Estimated by a model fitted to DFT

Q: What does estimated r2SCAN+rVV10 give for Co(0001) on PdSi(011) (MnP structure) (remark: this method has passed no lab check, and failed one on pairs that react)?
A: The ideal work of separation is 3.3 J/m2.

Task: estimate the estimated r2SCAN+rVV10 result for an orthorhombic V2B3 (010)/rhombohedral cesium germanium iodide (11-20) stack (remark: this method failed a lab check: work of separation).
Answer: ideal work of separation 2.04 J/m2

Q: What does estimated r2SCAN+rVV10 give for titanium aluminide (101) in contact with B-terminated aluminium diboride-type vanadium diboride (0001) (remark: this method has passed no lab check, and failed one on pairs that react)?
A: The ideal work of separation is 4.87 J/m2.

Q: What does estimated r2SCAN+rVV10 give for tin (100) in contact with scheelite-type calcium tungstate (112) (remark: this method failed a lab check: a work of adhesion's change between two substrates)?
A: The ideal work of separation is 0.45 J/m2.

Q: What does estimated r2SCAN+rVV10 give for a δ-Ni2Si (001)/tetragonal TaMoN (001) stack?
A: The ideal work of separation is 2.32 J/m2.

Task: estimate the estimated r2SCAN+rVV10 result for a hexagonal indium nitride (0001)B/cubic hafnium oxide (111) stack.
Answer: ideal work of separation 2.5 J/m2

Q: What does estimated r2SCAN+rVV10 give for a hexagonal tantalum diboride (0001)/orthorhombic distrontium germanide (100) stack (remark: this method failed a lab check: work of separation)?
A: The ideal work of separation is 1.67 J/m2.

Q: What does estimated r2SCAN+rVV10 give for a cementite-type Cr3C (010)/fcc rhodium (111) stack?
A: The ideal work of separation is 6.12 J/m2.

Q: What does estimated r2SCAN+rVV10 give for a bcc sodium (111)/hexagonal iron monostannide (0001) stack?
A: The ideal work of separation is 1.58 J/m2.

Q: What does estimated r2SCAN+rVV10 give for a hexagonal ruthenium (10-11)/monoclinic arsenic telluride (001) stack (remark: this method failed a lab check: work of separation)?
A: The ideal work of separation is 2.79 J/m2.

Task: estimate the estimated r2SCAN+rVV10 result for a L12 VRh3 (111)/trigonal calcium iodide (0001) stack (remark: this method failed a lab check: work of separation).
Answer: ideal work of separation 0.41 J/m2

Task: estimate the estimated r2SCAN+rVV10 result for P6/mmm LaGa2(0001) on Fd-3m Bi2Ir2O7(111).
Answer: ideal work of separation 4.25 J/m2

Q: What does estimated r2SCAN+rVV10 give for a β-Mo2N (001)/hexagonal cadmium (0001) stack?
A: The ideal work of separation is 1.85 J/m2.

Q: What does estimated r2SCAN+rVV10 give for Pm-3m RbCaF3(110) on F-43m GaAs(110)?
A: The ideal work of separation is 0.67 J/m2.

Task: estimate the estimated r2SCAN+rVV10 result for a cubic cadmium telluride (100)/orthorhombic scandium(III) selenide (001) stack.
Answer: ideal work of separation 0.47 J/m2

Task: estimate the estimated r2SCAN+rVV10 result for an orthorhombic ditungsten carbide (010)/tetragonal iron palladium (101) stack.
Answer: ideal work of separation 3.95 J/m2

Task: estimate the estimated r2SCAN+rVV10 result for a tantalum nitride (11-20) [P-62m]/hcp lutetium (10-11) stack.
Answer: ideal work of separation 3.97 J/m2

Task: estimate the estimated r2SCAN+rVV10 result for an AlB2-type yttrium disilicide (11-20)/orthorhombic red lead (110) stack (remark: this method failed a lab check: work of separation).
Answer: ideal work of separation 1.04 J/m2

Task: estimate the estimated r2SCAN+rVV10 result for Fm-3m Al(111) on Fm-3m Cu(100).
Answer: ideal work of separation 3.19 J/m2

Task: estimate the estimated r2SCAN+rVV10 result for a tetragonal copper zinc germanium selenide (101)/silica (100) [P4_12_12] stack.
Answer: ideal work of separation 1.61 J/m2

Task: estimate the estimated r2SCAN+rVV10 result for a cubic calcium fluoride (110)/cubic sodium sulfide (110) stack.
Answer: ideal work of separation 0.61 J/m2

Q: What does estimated r2SCAN+rVV10 give for a cubic barium fluoride (111)/cubic beryllium selenide (100) stack?
A: The ideal work of separation is 0.89 J/m2.

Task: estimate the estimated r2SCAN+rVV10 result for a hexagonal technetium (0001)/rhombohedral ZnPdF6 (0001) stack (remark: this method failed a lab check: work of separation).
Answer: ideal work of separation 3.73 J/m2

Q: What does estimated r2SCAN+rVV10 give for an α-Ta (100)/orthorhombic silicon diselenide (010) stack (remark: this method failed a lab check: work of separation)?
A: The ideal work of separation is 2.46 J/m2.